Estimated by a model fitted to DFT

We ran ML-HSE06 on an oxygen vacancy beside sodium on the aluminum site in α-Al2O3 (remark: shallow levels aren't counted) and found that its thermodynamic +1/0 level above the valence band is 0.74 eV. We ran ML-HSE06 on interstitial C next to interstitial Cu in cubic Sc2O3 in Ia-3 (remark: shallow levels aren't counted) and found that its location of ε(-1/-3) above the valence band edge is 5.55 eV. We ran ML-HSE06 on a nearest-neighbor pair of a Cu atom at an interstitial site and Ge substituting for Si in α-quartz SiO2 (remark: shallow levels aren't counted) and found that its ε(+2/+1) above the valence band maximum is 1.32 eV. We ran surrogate HSE06 on Hf on Be's site next to Si on Be's site in wurtzite BeO (remark: shallow levels aren't counted) and found that its location of ε(0/-2) above the valence band edge is 7.96 eV.